Estimated by a model fitted to DFT

monoclinic hafnia, (Ba_{Hf}–K_{i}) defect complex / surrogate HSE06 (remark: shallow levels aren't counted) / E(-1/+1) - E_VBM: 1.39 eV